scandium lead telluride Sc7Pb2Te2 (No. 44) by ML-r2SCAN+rVV10 -> elastic shear modulus 40.3 GPa
CaOI2 (C2), (100) surface by ML-r2SCAN+rVV10 -> valence band maximum below the vacuum level 6.23 eV
YNbRu2AuO7 (No. 194) by ML-PBEsol+SOC -> bulk resistivity at room temperature 66 micro-ohm cm
americium yttrium oxide Am3YO6 (No. 206), N_O by ML-hybrid DFT (HSE06) (remark: further charges may be stable) -> acceptor ionization energy (0/−) 1.24 eV
interface of AgNbO3 with PbTiO3 (substrate: NdGaO3(001)) by an ML model of a dielectric-dependent hybrid+SOC (remark: this method failed a lab check) -> conduction band discontinuity ΔE_c (positive if higher in PbTiO3) 0.51 eV
BaMg2InSn (P4/nmm) by ML-DFT (r2SCAN) -> elastic shear modulus 25.7 GPa
BiOCl(001) covered by Pt3Sn(111) by ML-r2SCAN+rVV10 with HSE06 band edges -> Φ_Bn 0.36 eV
Ni2Co3Tl3Fe9N9I16 (No. 156) by ML-r2SCAN+rVV10 -> ΔE_f -0.25 eV per atom